Calculated results with some random noise added

Formula	Case	Method	Remark	Result
3C-SiC	phosphorus substituting for silicon next to a V_C vacancy	approximate HSE06	-	binding energy (positive if they attract) (P_Si(+1) + v_C(+1) → P_Si–v_C(+2)) 0.81 eV
baddeleyite (ZrO2)	complex of Mg on the Zr sublattice and the O monovacancy at nearest-neighbour separation	approximate HSE06	the host may rearrange around Mg_Zr–v_O(+2)	+2/0 level, VBM-referenced 1.22 eV